* BaSrGa2Se5 [P21/c]: ML-r²SCAN+rVV10 energy of formation -1.49 eV per atom
* glassy SiO2–Al2O3–Na2O (63 mol% SiO2, 24 mol% Al2O3, 13 mol% Na2O): ML-r²SCAN+rVV10 (remark: a learned potential made the glass) formation energy -2.98 eV/atom
* Fm-3m ScSb(100) on Pa-3 RuS2(100): ML-r²SCAN+rVV10 with HSE06 band edges (remark: this method failed a lab check) electron barrier 0.24 eV
* SnHfMg2N4 [#10], absolute temperature 300 K: ML-DFT-r2SCAN isotopically pure lattice thermal conductivity 11.3 W/(m K)
* PbTi0.25Zr0.75O3/Pb0.5Ba0.5HfO3 heterojunction grown on LaSc0.75In0.25O3(001): an ML model of a dielectric-dependent hybrid + SOC (remark: this method failed a lab check) hole barrier from the first layer into the second 0.36 eV
* TiCe3Ba4O12 [#38]: ML-DFT-r2SCAN hole mass 2.27 m_e
* film of SrGd2O4(001) on TiCoSb(100), coincidence cell 2: ML-r²SCAN+rVV10 (remark: this method failed a lab check) work of separation 1.56 J/m²
* β-Ga1.5Al0.5O3/β-Al0.5In0.25Ga1.25O3 heterojunction grown on β-Ga2O3(−201): an ML model of a dielectric-dependent hybrid + SOC (remark: this method failed a lab check) electron barrier from the first layer into the second -0.06 eV
* FeSnOSe [Pca21]: ML-DFT-r2SCAN predicted band gap 0.57 eV
* WB contact on AlGaN2(000-1): ML-r²SCAN with HSE06 band edges (remark: this method failed a lab check) electron barrier 1.27 eV
* glassy SiO1.71N0.19: ML-DFT-r2SCAN (remark: a learned potential made the glass) static dielectric constant 4.21
* InGaP2(001) [zincblende (100)] on Ag4SiO4(101): ML-r²SCAN+rVV10 with HSE06 band edges valence offset (film less substrate) 0.88 eV
* Mg9Si11Bi6O40 [#43]: ML-DFT-r2SCAN shear modulus 58 GPa
* Si8Bi3Sb13 [P1], temperature: 300: ML-r²SCAN+rVV10 mean lattice thermal conductivity with one isotope of each element at 300 K by the Boltzmann equation in r2SCAN 3.6 W/(m K)
* Sc3Ni21Mo7O47 [R-3]: ML-r²SCAN+U static permittivity 15.7
* bilayer VI2: ML-r²SCAN+rVV10 (remark: this method failed a lab check) work of separation 0.206 J/m²